ML-r2SCAN+rVV10 predicts that a (110)-oriented Cs$_{2}$PdSn$_{4}$ surface (space group Ccce, No. 68) has a surface energy of 0.29 J/m². ML-r²SCAN predicts that a-Si$_{0.57}$Mg$_{0.34}$Ti$_{0.09}$O$_{0.936}$N$_{0.482}$ (remark: a learned potential made the glass) has a formation energy of -2.27 eV/atom. ML-r²SCAN predicts that Th$_{2}$Cu$_{3}$Si (space group P6/mmm, No. 191) has a formation energy of -0.34 eV per atom. ML-r2SCAN+rVV10 gives Ca$_{3}$WO$_{6}$(001) (P2$_{1}$/c) with a CaI$_{2}$(0001) (P$\bar{3}$m1) overlayer (remark: this method failed a lab check) a work of separation of 0.30 J/m². ML-r2SCAN+rVV10 predicts that Rb$_{2}$Tl$_{3}$Br$_{5}$ (space group P1, No. 1) has a hole mass of 1.66 m_e. ML-r2SCAN+rVV10 predicts that Pnma LaInO3(001) on P63/mmc PtSn(10-11) (remark: this method failed a lab check) has a work of separation of 1.62 J/m². ML-r²SCAN gives ScAl7V24O72 (space group P-1) a formation energy of -2.70 eV per atom. ML-r²SCAN gives a (210)-oriented NdEuCuS$_{3}$ surface (space group Pnma, No. 62) an adsorption energy of H by r2SCAN of 0.04 eV. ML-r²SCAN gives Ca$_{6}$Zn$_{3}$InPd$_{6}$Au$_{11}$ (space group F$\bar{4}$3m, No. 216) a bulk modulus of 95 GPa. ML-r2SCAN with HSE06 band edges predicts that an O-on-N substitution in GaAlN$_{2}$ (space group Pmc2$_{1}$, No. 26) (in the growth that favours it most) (remark: further charges may be stable) has a formation energy with Fermi level in mid gap of 0.29 eV. ML-r²SCAN gives Sc12IrGa3 (space group P4/mmm) a plasma frequency of 1.79 eV. ML-r²SCAN gives ZrNi$_{2}$Ga on an AlGaAs$_{2}$(001) substrate an interface energy of 0.45 J/m². ML-r²SCAN predicts that Tc3Ru on amorphous ZrO2 (remark: a learned potential made the glass) has a unrelaxed work of separation of 2.60 J/m². ML-r2SCAN+rVV10 with HSE06 band edges gives MoTe$_{2}$(001) (P2$_{1}$/m) on a CaZnF$_{4}$(112) (I4$_{1}$/a) substrate (remark: this method failed a lab check) an electron barrier of 2.79 eV. ML-r2SCAN+rVV10 predicts that TlInSb$_{2}$ (space group I$\bar{4}$2d, No. 122) has a predicted band gap of 0.00 eV. ML-r²SCAN gives RuCuMg (space group P2/m) a formation energy of -0.03 eV per atom. ML-r²SCAN gives a (100)-oriented CaRh$_{2}$Sn$_{2}$ surface (space group P4/nmm, No. 129) a surface energy of 1.04 J/m². ML-LDA gives BaLa5Zn4 (space group P4/mmm) a formation energy of -0.22 eV per atom. ML-r2SCAN+rVV10 predicts that a (201)-oriented Rb$_{2}$AcCl$_{5}$ surface (space group P2$_{1}$/c, No. 14) has an ionization energy of 6.91 eV. ML-r²SCAN gives Sr2CoIr2 (space group Immm) a formation energy of -0.18 eV per atom. ML-r2SCAN+U gives CaCo2SbF8 (space group P4/mmm) a bulk modulus of 90 GPa. ML-HSE06 predicts that Rh$_{3}$Te$_{4}$ (space group C2/m, No. 12) has a predicted band gap of 0.00 eV. ML-r²SCAN predicts that EuInSi4N7 (space group P63mc) has a predicted band gap of 0.48 eV. ML-HSE06 gives a vacancy on the Ti sublattice in Ti$_{2}$ZnSiTe$_{3}$S (space group Cm, No. 8) (remark: further charges may be stable) a transition level above valence band (0/-1) of 0.20 eV. ML-HSE06 predicts that a Cl-on-O substitution in Ba$_{4}$Hf$_{3}$O$_{10}$ (space group I4/mmm, No. 139) (remark: further charges may be stable) has a transition level above valence band (0/-1) of 5.20 eV. ML-r2SCAN+U gives Ni$_{2}$O(SO$_{4}$) (space group P6$_{3}$22, No. 182) a hole mass of 4.9 m_e. ML-r²SCAN predicts that crystalline HfW/a-HfO$_{2}$, with 2 O/nm² at the interface (remark: a learned potential made the glass) has a unrelaxed work of separation of 3.69 J/m². ML-r2SCAN+rVV10 with HSE06 band edges gives the RuAl(110)/YPO$_{4}$(100) (zircon structure) interface an electron barrier of 3.57 eV. ML-r2SCAN with HSE06 band edges predicts that H vacancy in HSi2N3 (space group R-3m) (in the growth that favours it most) (remark: further charges may be stable) has a formation energy with Fermi level in mid gap of 0.80 eV. ML-r²SCAN predicts that Ag2In2SeS3 (space group C2) has a mean linear thermal expansion at 300 K of 4.7 ppm/K. ML-HSE06 gives Y$_{4}$BiMgSe$_{4}$ (space group I4/m, No. 87) a predicted band gap of 0.00 eV. ML-r2SCAN+rVV10 predicts that KNiPS$_{4}$ (space group P4$_{2}$/mnm, No. 136) has an electron effective mass of 1.24 electron masses.